At the ML-DFT (r2SCAN) level, RaTm3(NiO3)4 in R32 shows a Drude plasma energy ħΩ_p of 1.87 eV.
According to ML-DFT (r2SCAN), Pd4InAs3 in Imm2 has a Drude plasma energy ħΩ_p of 3.94 eV.
According to ML-DFT (r2SCAN), MnPt6Zn5 in Cmmm has a Drude plasma energy ħΩ_p of 4.98 eV.
At the ML-DFT (r2SCAN) level, Hf9Zr3Si4Ir2 in P63/mmc shows a Drude plasma energy ħΩ_p of 2.37 eV.